Surrogate-model predictions for real and hypothetical materials (not simulated directly):

1. 1L ZrSe$_3$ supported on Pb(111): ML-r²SCAN+rVV10 with HSE06 band edges (remark: this method failed a lab check) barrier height Φ$_{Bn}$ 0.41 eV
2. NiP$_2$TeO$_8$ in P$\bar{1}$: ML-r²SCAN+U valence-band hole effective mass 5.4 m_0
3. cubic AlN in F$\bar{4}$3m, S atom occupying a N lattice site (SN): ML-DFT-HSE06 (remark: further charges may be stable) donor level (+1/0) above E$_v$ 4.50 eV
4. amorphous Bi88Zr7La5 oxide: ML-r²SCAN+rVV10 (remark: a learned potential made the glass) per-atom formation energy -1.59 eV/atom